Machine-learning estimates, not calculations

| Compound | Space group | System | Functional | Remark | Result |
|---|---|---|---|---|---|
| Ge | Fd-3m | substitutional Sn on the Ge sublattice diffusing with a Ge vacancy, q = -2, diamond-cubic | ML-r2SCAN | - | migration enthalpy 1.15 eV |
| diamond cubic Si | - | complex formed by interstitial Li and interstitial vanadium | estimated HSE06 | - | binding energy (positive if they attract) (Li_i(+1) + vanadium_i(0) + e⁻ → Li_i–vanadium_i(0)) 0.65 eV |
| wurtzite AlN | - | Si_Al-O_i pair | ML-predicted HSE06 | - | binding energy at E_F = the valence band's top -0.29 eV |
| α-Al2O3 | - | extra, interstitial Cl atom beside Sn substituting for Al | surrogate HSE06 | - | pair binding energy at total charge 0 1.01 eV |
| zinc-blende GaP | F-43m | Ge on Ga's site next to Mn on Ga's site | surrogate HSE06 | - | complex binding energy for total charge -1 0.7 eV |
| wurtzite ZnO | - | interstitial Be and a single Lu atom replacing Zn side by side | surrogate HSE06 | shallow levels aren't counted | +3/+1 level relative to the VBM 2.26 eV |
| monoclinic HfO2 | - | Na interstitial next to Sr at a site normally held by Hf | ML-HSE06 | - | binding energy (positive if they attract) (between neutral defects) 4.66 eV |
| zinc-blende SiGe | F-43m | first-neighbour pair formed by the Na_Ge substitutional defect and a single P atom replacing Si, an ordered alloy | estimated HSE06 | shallow levels aren't counted | 0/-1 thermodynamic level (from VBM) 0.52 eV |